Estimated by a model fitted to DFT

At the ML-predicted r2SCAN+rVV10 level, the YTaO<sub>4</sub>(−111)/Pd(001) interface (remark: this method failed a lab check: a work of adhesion's change between two substrates) shows a work of separation of 1.1 J/m².